ML-r2SCAN+rVV10 gives triclinic RbC$_{10}$NF$_{14}$ in P-1, #2 a formation energy per atom of -1.19 eV atom⁻¹.
ML-GGA-PBEsol predicts that trigonal Hf$_{2}$NdN$_{3}$ in P-3m1, #164 has a formation energy per atom of -1.83 eV atom⁻¹.